These calculated values have been blurred a little, so none is exact

monoclinic hafnium oxide [P2_1/c], (La(Hf)–Zr(Hf)) defect complex by approximate HSE06 → association energy (energy cost of separating the pair) for (La(Hf)-Zr(Hf))^-1 formed from La(Hf)^-1 + Zr(Hf)^0 -0.26 eV
α-alumina [R-3c], (N(O)–Cu(i)) defect complex by approximate HSE06 → association energy (energy cost of separating the pair) for (N(O)-Cu(i))^+3 formed from N(O)^+1 + Cu(i)^+2 0.04 eV